Estimates from a network trained on simulations (not simulated directly).

When the W3Mn/a-HfO2 interface is calculated with ML-r²SCAN (remark: a learned potential made the glass; this method failed a lab check), the effective work function is 3.89 eV.
When Zr2GePbO6 (C2, #5) is calculated with ML-HSE06, the predicted band gap is 3.09 eV.
We ran ML-r2SCAN+U on NiWF6 (Fm-3m, #225) and found that its hole mass is 12.2 m_e.
We ran ML-r²SCAN on SbO(PO4) (P2_12_12_1, #19) (temperature: 300) and found that its mean lattice thermal conductivity with one isotope of each element at 300 K by the Boltzmann equation in r2SCAN is 6.2 W/(m K).
When FrPdIO6 (P312, #149) is calculated with ML-r²SCAN, the electron effective mass is 3.1 electron masses.
We ran ML-HSE06 on SrSn3F12 (P2_1, #4) and found that its predicted band gap is 4.86 eV.
We ran ML-r²SCAN on Pd4CuSb (Cmmm) and found that its shear modulus is 36.6 GPa.
We ran ML-r2SCAN+rVV10 with HSE06 band edges on single-layer SnS2 on a Tl(0001) electrode (remark: this method failed a lab check) and found that its electron barrier is 0.15 eV.
When a film of InGaN2(010) (Pmc2_1) [wurtzite (10-10)] on ZnGa2O4(100) (Fd-3m) is calculated with ML-r2SCAN+rVV10 (remark: this method failed a lab check), the work of separation is 2.44 J/m².
When Ba on Rb's site in Rb2Pd3Se4 (Fddd) is calculated with ML-DD-RSH-CAM (remark: further charges may be stable), the transition level above valence band (+1/0) is 1.77 eV.
When SrMgAg4Zn2 (R-3m, #166) is calculated with ML-r²SCAN, the bulk modulus is 58 GPa.
When CsFeO2 (C2, #5) (calculated at 300 K) is calculated with ML-r²SCAN, the isotopically pure lattice thermal conductivity is 1.58 W/(m K).
We ran ML-HSE06 with spin–orbit coupling on the GaAs1−xSbx (x = 0.9375)/GaSb heterojunction grown on Ge(110) (remark: this method failed a lab check) and found that its hole barrier from the first layer into the second is -0.03 eV.
We ran ML-r²SCAN on SrAgF4 (I4/mcm, #140) and found that its hole mass is 25.5 m_e.
When LuBiSe3 (R3m, #160) is calculated with ML-r²SCAN, the electronic permittivity by r2SCAN is 10.0.
We ran ML-HSE06 on a Cr substitutional on Nb in Na6NbVO8 (P-42m, #111) (remark: further charges may be stable) and found that its transition level above valence band (0/-1) is 3.22 eV.
When Nb3Tl2InO6 (R-3m, #166) is calculated with ML-r²SCAN, the plasma frequency is 3.71 eV.
We ran ML-r²SCAN on the (010) facet of ordered Mg0.25Cd0.25Zn0.5O (Pmn2_1, #31) (from the bulk band edges) and found that its ionization energy is 6.35 eV.
We ran ML-r2SCAN with HSE06 band edges on a Ba-site vacancy in BaSnO3 (Pnma, #62) (Δμ at the growth limit of lowest defect ΔHf) (remark: further charges may be stable) and found that its formation energy with Fermi level in mid gap is 3.03 eV.
We ran ML-r²SCAN on Y3NbPt12 (P-1) and found that its plasma frequency is 3.00 eV.
When SrMo2O6 (P4_2/mnm, #136) is calculated with ML-r²SCAN, the shear modulus is 66 GPa.
We ran ML-r²SCAN on the Ta3Sr/a-ZrO2 interface (remark: a learned potential made the glass) and found that its unrelaxed work of separation is 2.67 J/m².
We ran ML-r²SCAN on a TaAl3/InGaP2(001) stack and found that its interface energy is 0.91 J/m².
We ran ML-r2SCAN with HSE06's shift on Zr0.63Ti0.23Al0.08Hf0.06Ox glass (remark: a learned potential made the glass; this method failed a lab check) and found that its predicted Tauc gap is 4.41 eV.